Every entry in this file is a machine-learned estimate of what the listed functional would return, not a calculated or measured result. Some random noise has been added.

ML-HSE06 predicts the neutral binding energy (referenced to the two isolated neutral defects, positive if pairing is favoured) for an interstitial N atom in the first coordination shell of Mg occupying one Ti site in tetragonal SrTiO3 to be 0.57 eV.
The ML-HSE06 prediction for the defect-pair binding energy (all species neutral, positive for attraction) of the first-neighbour pair formed by the S interstitial and an interstitial Zr atom in monoclinic HfO2 is 5.3 eV.
The short answer is that the ML-HSE06 pairwise binding energy for Cu at a site normally held by Si directly beside substitutional Be on the Si site in HfSiO4 (remark: all defects neutral) is about -0.28 eV.
The pair binding energy (neutral charge states, negative if unbound) obtained with ML-HSE06 for a vacancy on the O sublattice in the first coordination shell of the Y_Ge substitutional defect in rutile GeO2 is 2.81 eV.
Property: pairwise binding energy; system: substitutional Cl on the O site immediately neighbouring a single C atom replacing O in monoclinic ZrO2 (remark: all defects neutral); ML-HSE06 value: about 3.7 eV.
The entry for a single Nb atom replacing Ce with Si occupying one O site as its nearest neighbour in CeO2 (Fm-3m) records the ML-HSE06 pair dissociation energy (energy needed to split the neutral pair into isolated neutral defects) as 3.5 eV.
Estimated defect-pair binding energy for one Nb atom in place of a host Hf atom and Au at an interstitial site in adjacent positions in the polar orthorhombic HfO2 lattice (remark: all defects neutral) (ML-HSE06): 3.5 eV.
